Values estimated by a neural network for real and hypothetical materials:

The (013) face of Ir$_4$ZnS$_3$ [Pmmm] was studied in ML-r²SCAN, where its work function equals 4.98 eV.
Within ML-HSE06 with spin–orbit coupling, the ZnCdSe (Zn fraction 0.4375)–InSb heterointerface (substrate: InP(001)) (remark: this method failed a lab check) is found to have an electron barrier from the first layer into the second of 0.18 eV.
Within an ML model of the study of adsorption in HSE06 (starting from r²SCAN's structures), the (010) face of Ru$_5$AlB$_4$ [Pmmm] is found to have an adsorption energy of OH by HSE06 of -0.89 eV.
the Nb$_3$S$_4$ (11$\bar{2}$0)/ferroelectric orthorhombic HfO$_2$ (100) interface was studied in ML-r²SCAN+rVV10 (remark: this method failed a lab check), where its work of separation equals 0.98 J/m².
Within an ML model of the study of a defect (r²SCAN, against HSE06's band edges), a Sm-on-Cu substitution in Rb$_7$Na$_7$SrCu$_7$SiP$_9$ [Pmmn] (remark: further charges may be stable) is found to have a defect's formation energy in mid-gap, under the growth that favours it of 3.27 eV.
Al and Pt on each other's sites in LaPt3Al2 [P6/mmm] (charge: 0) was studied in ML-r²SCAN, where its energy to exchange two nearby atoms equals 1.85 eV.
Within ML-r²SCAN, amorphous Ga63In34Zn3 oxide (remark: a learned potential made the glass) is found to have a static dielectric constant of 13.1.
Within ML-r²SCAN, Y$_5$In$_7$ [Immm] is found to have a plasma frequency of 3.05 eV.
Within ML-r²SCAN+rVV10, amorphous Si91B9 oxynitride with 74% N (remark: a learned potential made the glass) is found to have a formation energy of -1.45 eV/atom.
Within ML-HSE06, CaAgSF [P4/nmm] is found to have an electronic permittivity of 4.72.
Within ML-r²SCAN, Mg$_2$Be$_9$Ag$_3$B$_5$Se$_{15}$ [P2$_1$2$_1$2$_1$] is found to have an estimated band gap of 2.15 eV.
crystalline Pt3Nb on amorphous ZrO2 was studied in ML-r²SCAN (remark: a learned potential made the glass), where its unrelaxed work of separation equals 3.10 J/m².
Within ML-r²SCAN+rVV10, Ba$_2$AuBi$_3$ [Pmm2] is found to have an estimated band gap of 0.00 eV.
Within ML-r²SCAN, Cr8B [I4/mmm] is found to have a mean linear thermal expansion at 300 K of 9.9 ppm/K.
V$_2$CoIr$_5$ [Pbam] was studied in ML-r²SCAN, where its formation energy equals -0.46 eV/atom.
A K-on-Ba substitution in BaGa$_2$Si$_2$O$_8$ [C2/c] (in the growth regime where the defect forms most readily) was studied in ML-r²SCAN with HSE06 band edges (remark: further charges may be stable), where its formation energy with Fermi level in mid gap equals 0.33 eV.